Machine-learning estimates, not calculations

- ZrO2, diffusing Ta interstitials [+1], monoclinic: ML-predicted r2SCAN migration enthalpy 2.73 eV
- Al2O3, interstitial Mo atoms carrying total charge +3, θ-phase: ML-predicted r2SCAN migration barrier 1.63 eV
- SiC (P63mc), migration of interstitial Zr, 4H, charge +2: ML-r2SCAN kinetic barrier to long-range diffusion 2.52 eV
- C, Ga_C–V_C pair with charge +1, diamond-cubic: ML-estimated HSE06 migration barrier 9.56 eV